Machine-learning estimates, not calculations

When orthorhombic FeAl₃Si₂ (100) with an orthorhombic Zr₃AlN (001) overlayer is calculated with ML-predicted r²SCAN+rVV10, the work of separation is 2.77 J/m².

When Fd-3m YRh2(111) on I4122 CdAs2(100) is calculated with ML-predicted r²SCAN+rVV10 (remark: this method failed a lab check: work of separation), the work of separation is 3.09 J/m².

When V-terminated V₂AlC (0001) with a Zr (0001) overlayer is calculated with ML-predicted r²SCAN+rVV10 (remark: this method has passed no lab check, and failed one on pairs that react), the work of separation is 4.36 J/m².

When B2 HoRh (110) with a body-centered tetragonal In (110) overlayer is calculated with ML-predicted r²SCAN+rVV10, the work of separation is 2.08 J/m².

When rhombohedral KLaTe₂ (0001) with a tetragonal Sr₄P₂O (101) overlayer is calculated with ML-predicted r²SCAN+rVV10, the work of separation is 0.74 J/m².

We ran ML-predicted r²SCAN+rVV10 on monoclinic Cu₂SiS₃ (010) with a L12 VRh₃ (110) overlayer (remark: this method failed a lab check: work of separation) and found that its work of separation is 3.07 J/m².

When rhombohedral Sr₂NI (0001) with a hexagonal NiSb (0001) overlayer is calculated with ML-predicted r²SCAN+rVV10 (remark: this method failed a lab check: work of separation), the work of separation is 0.64 J/m².

We ran ML-predicted r²SCAN+rVV10 on SrO-terminated SrTiO₃ (001) with a Zn (0001) overlayer (remark: this method failed a lab check: a work of adhesion's change between two substrates) and found that its work of separation is 0.66 J/m².

We ran ML-predicted r²SCAN+rVV10 on orthorhombic GdAlO₃ (110) with a hexagonal HfB₂ (0001) overlayer (remark: this method failed a lab check: work of separation) and found that its work of separation is 2.72 J/m².

We ran ML-predicted r²SCAN+rVV10 on trigonal Er₂O₂Se (0001) with an orthorhombic Ti₃B₄ (001) overlayer (remark: this method failed a lab check: work of separation) and found that its work of separation is 2.08 J/m².

We ran ML-predicted r²SCAN+rVV10 on hexagonal WS₂ (0001) with a CsCl-type YbIn (100) overlayer (remark: this method failed a lab check: work of separation) and found that its work of separation is 1.35 J/m².

We ran ML-predicted r²SCAN+rVV10 on β-Mg₂Si (110) with an antifluorite Na₂O (110) overlayer and found that its work of separation is 1.14 J/m².